Ba3TiS5(001) (I4/mcm) on a germanium(100) (Fd-3m) substrate by ML-r²SCAN+rVV10 -> shortest distance across 2.3 Å